1. Fe5GaP4 [R-3m, rhombohedral]: ML-r2SCAN E_form -0.26 eV/atom
2. CTe2Y6 [P2_1/c, monoclinic]: ML-r2SCAN+rVV10 compression modulus 59 GPa
3. barium orthotitanate [Pbam, orthorhombic]: ML-r2SCAN compression modulus 102 GPa
4. Li2SnGeP2 [Pm]: ML-r2SCAN+rVV10 E_form -0.40 eV/atom